Estimates from a network trained on simulations for possibly hypothetical materials (not first-principles results).

compound & space group & theory & distance to the next conduction band [eV] \\
\hline
CsW2O5(AsO4) & P212121 & ML-r²SCAN & 0.02 \\
C8H19AlBr2Rh2 & P21 & ML-r2SCAN+rVV10 & 0.02 \\
lead cesium chloride PbCs2Cl4 & No. 55 & ML-r2SCAN+rVV10 & 0.17 \\
AcLa3Mg2Sn2O12 & No. 1 & ML-r²SCAN & 0.63 \\
MgHfGe2O7 & No. 5 & ML-r²SCAN & 1.87 \\
Sr2Cd2As2O & P63/mmc & ML-r2SCAN+rVV10 & 0.40 \\
sodium silver zinc chloride NaAgZn2Cl6 & No. 15 & ML-r2SCAN+rVV10 & 1.31 \\
ordered Cs0.5Na0.5FeCl4 & No. 148 & ML-r2SCAN+rVV10 & 0.02 \\
LaGdPb12I2O14 & P3m1 & ML-r2SCAN+rVV10 & 0.46 \\
Zn(AsF6)H & No. 1 & ML-r2SCAN+rVV10 & 1.20 \\
radium lanthanum technetium nitride RaLaTcN4 & No. 11 & ML-r²SCAN & 0.23 \\
sodium cadmium platinum oxide Na2CdPtO4 & No. 10 & ML-r²SCAN & 1.23 \\
lanthanum gallium rhodium oxide La2GaRhO6 & No. 225 & ML-r²SCAN & 0.13 \\
H24C5Br3N15ClO8 & No. 2 & ML-r2SCAN+rVV10 & 0.69 \\
CuDyHfSeS2 & Cmcm & ML-r²SCAN & 0.10 \\
silver iron iodide AgFeI4 & No. 82 & ML-r2SCAN+rVV10 & 0.07 \\
PbCdI2Br2 & No. 12 & ML-r2SCAN+rVV10 & 0.48 \\
CsAlUO2(PO4)2 & P-1 & ML-r²SCAN & 0.05 \\
Ca4LaO(BO3)3 & No. 8 & ML-r²SCAN & 0.48 \\
strontium tantalum oxide Sr5Ta4O15 & No. 164 & ML-r²SCAN & 0.05 \\
Ce2Th4Np3Au9N18 & No. 2 & ML-r²SCAN & 0.12 \\
H7Mn2At & No. 160 & ML-r²SCAN & 0.30 \\
lead zinc hafnium oxide PbZn2HfO6 & No. 146 & ML-r²SCAN & 3.25 \\
MgTiZn6Se3O6 & No. 8 & ML-r²SCAN & 0.79 \\